Neural-network predictions

With ML-DFT-r2SCAN, we obtain for tetragonal ScZr2Sn2 (P4/mbm) an elastic stiffness C12 of 58 GPa.
Calculations on orthorhombic BeCr4GaGe2S (F222) with ML-DFT-r2SCAN yield an elastic stiffness C12 of 32 GPa.
Calculations on monoclinic HfNb4Ir (C2/m) with ML-DFT-r2SCAN yield an elastic stiffness C12 of 144 GPa.
Calculations on hexagonal Eu2B12Sb7 (P-6) with ML-DFT-r2SCAN yield an elastic stiffness C12 of 38 GPa.
With ML-DFT-r2SCAN, we obtain for monoclinic Sr4USeO2 (P2/m) an elastic stiffness C12 of 28 GPa.
With ML-r²SCAN+U, we obtain for Sr2La2CoTe2O12 (R-3) an elastic stiffness C12 of 94 GPa.
With ML-r²SCAN+rVV10, we obtain for rhombohedral AuSn2SeS3 (R-3m) an elastic stiffness C12 of 47 GPa.
Calculations on monoclinic Sr4Sc2In2Ga2S13 (P21/m) with ML-r²SCAN+rVV10 and r²SCAN yield an elastic stiffness C12 of 32 GPa.